Formula, Symmetry, Case, Functional, Result
FeCo7P8, Pm, (20-1) face, ML-RPBE, RPBE-calculated adsorption energy E_ads for CO -1.17 eV
BaVSe4, Pna2_1, (100) face, ML-RPBE, E_ads(H) from RPBE 0.16 eV
Sc4Co3Ni, P4/mmm, (102) face, ML-RPBE, RPBE-calculated adsorption energy E_ads for OH -1.86 eV
InSnO3, P-31m, (0001) face, ML-r2SCAN, energy of fluorine adsorption with the regularized-restored SCAN (r²SCAN) functional -0.73 eV
RbAlSi, P4/nmm, (110) face, ML-RPBE, RPBE-calculated adsorption energy E_ads for OH -1.05 eV
Au6Al7, R-3m, (0001) face, ML-RPBE, E_ads(N) from RPBE -0.09 eV
SrGaSi, P63/mmc, (0001) surface, ML-RPBE, E_ads(H) from RPBE -0.53 eV
Ag3AlS3, P2_1/c, (111) face, ML-r2SCAN, ΔE_NH3* (r2SCAN) -1.11 eV
Tm9Nb2N4, P-3c1, (10-12) face, an ML model of the study of adsorption in HSE06 (starting from r²SCAN's structures), adsorption energy E_ads of OH calculated with the HSE06 hybrid functional -2.88 eV
Ni2CoSe4, C2/m, (310) face, ML-RPBE, E_ads(O) from RPBE 1.78 eV
BaSn4Bi, Immm, (121) surface, an ML model of the study of adsorption in HSE06+D4 (starting from r²SCAN's structures), HSE06-D4 E_ad of O 0.07 eV
Ga2AlAs3, Pmn2_1, (010) face, ML-RPBE, E_ads(H) from RPBE 0.81 eV